Approximate values from a learned model (not calculations).

crystalline HfW on amorphous ZrO2 with 4.5 O/nm² between them was studied in ML-r²SCAN (remark: a learned potential made the glass), where its work per unit area to separate the interface without relaxation equals 4.04 J/m2.